Machine-learning estimates for possibly hypothetical materials (not first-principles results).

ML-r2SCAN run on Sr3Zr3Ti4Zn11Pd [Amm2] finished: theoretical density = 6.13 g/cm³
ML-r2SCAN run on Ag4PuO4 [C2/m] finished: theoretical density = 8.70 g/cm³
ML-r2SCAN0 run on TmAgS₂ [P4̄2₁m, #113] finished: theoretical density = 6.69 g/cm³
ML-r2SCAN run on La₄PtSn₁₂ [Cmcm, #63] finished: theoretical density = 7.70 g/cm³
ML-r2SCAN run on AgSbAs2 [Pmn21] finished: theoretical density = 5.89 g/cm³
ML-r2SCAN+rVV10 run on ZnPt(BO₃)₂ [R3̄, #148] finished: theoretical density = 6.87 g/cm³
ML-r2SCAN run on AlZnNiB₂C [Pmma, #51] finished: theoretical density = 5.21 g/cm³
ML-r2SCAN run on Pd₂MgNi₁₆ [R3m, #160] finished: theoretical density = 9.2 g/cm³